Compound; Symmetry; System; Theory; Ionization energy [eV]
(01-1)-oriented Y4Cu6MnS10 surface; No. 2; from the bulk band edges; ML-hybrid DFT (HSE06); 5.5
(100)-oriented AgLuF4 surface; No. 62; from the bulk band edges; ML-hybrid DFT (HSE06); 7.4
(100)-oriented NiNO3F surface; No. 12; from the bulk band edges; ML-hybrid DFT (HSE06); 8.8
(101)-oriented Li2Zn2S3 surface; No. 137; from the bulk band edges; ML-hybrid DFT (HSE06); 6.1
(021)-oriented LaMnGaO5 surface; No. 55; from the bulk band edges; ML-r²SCAN+U; 6.2
(11-1)-oriented C10H8N2OS2 surface; No. 2; from the bulk band edges; ML-hybrid DFT (HSE06); 5.9
(100)-oriented GdAlF6 surface; No. 225; from the bulk band edges; ML-DFT (r2SCAN); 10.4
(010)-oriented K3AlGaH7Ru2 surface; No. 31; from the bulk band edges; ML-DFT (r2SCAN); 2.6
(11-1)-oriented MgMoO4 surface; No. 12; from the bulk band edges; ML-hybrid DFT (HSE06); 8.1
(001)-oriented AgGd2NaS4 surface; No. 63; from the bulk band edges; ML-DFT (r2SCAN); 5.2
RbSr4Sb3O; I4/mcm; (100) surface, from the bulk band edges; ML-r²SCAN+rVV10; 2.5
(20-1)-oriented Au3InO6 surface; No. 12; from the bulk band edges; ML-hybrid DFT (HSE06); 7.7
NaSr2(SO4)2(OH); P31; (10-10) surface, from the bulk band edges; ML-hybrid DFT (HSE06); 7.7
FeRuF6; R-3; (10-14) surface, from the bulk band edges; ML-hybrid DFT (HSE06); 8.5
Mg2WO5; C2/m; (31-1) surface, from the bulk band edges; ML-DFT (r2SCAN); 7.5
(010)-oriented ordered CuTe0.5Se1.5 surface; No. 9; from the bulk band edges; ML-hybrid DFT (HSE06); 5.4